Crystal & Space group & Case & Method & γ_surf [J m⁻²] \\
\hline
Rh3Ir & Cmcm & (100) surface & ML-r²SCAN & 2.65 \\
orthorhombic CaPdSiO4(130) slab & No. 62 & - & ML-r²SCAN & 1.06 \\
trigonal La3CoSi4Ni5(0001) slab & No. 156 & - & ML-r²SCAN & 1.41 \\
orthorhombic Li4GeO4(100) slab & No. 63 & - & ML-r2SCAN+rVV10 & 0.89 \\